Estimated by a model fitted to DFT

Task: estimate the surrogate HSE06 result for the Sn-I pair (Sn_Hf–I_O) in o-hafnium oxide (Pca2₁, orthorhombic).
Answer: binding energy (positive if bound) for I_O (q = +5) + Sn_Hf (q = 0) -> (I_O–Sn_Hf) (q = +5) 0.38 eV